# Surrogate-model predictions for known or invented materials (not first-principles results)

Crystal & Space group & Case & Functional & Remark & Ionisation energy [eV] \\
\hline
C$_{22}$H$_{12}$MnO$_8$(110) surface & P-1, No. 2 & from the bulk band edges & ML-hybrid DFT (HSE06) & - & 5.84 \\
LiCa$_2$Si$_3$H(110) surface & P4/mbm, No. 127 & from the bulk band edges & ML-hybrid DFT (HSE06) & - & 3.41 \\
K$_3$SnO$_3$(NH$_2$) & P-1, No. 2 & (011) surface, from the bulk band edges & ML-DFT (r2SCAN) & - & 3.82 \\
Ca$_6$AlN$_5$(21-31) surface & P6$_3$/mcm, No. 193 & from the bulk band edges & ML-hybrid DFT (HSE06) & - & 2.98 \\
AgInS2 & I-42d & (110) surface, from the bulk band edges & ML-hybrid DFT (HSE06) & - & 6.40 \\
C$_{15}$H$_{20}$N$_2$O(101) surface & Cc, No. 9 & from the bulk band edges & ML-hybrid DFT (HSE06) & - & 5.84 \\
SmCrSe3 & Pnma & (102) surface, from the bulk band edges & ML-DFT (r2SCAN) & 4f levels left out & 5.19 \\
BaAgB3S6 & Cc & (33-1) surface, from the bulk band edges & ML-hybrid DFT (HSE06) & - & 6.46 \\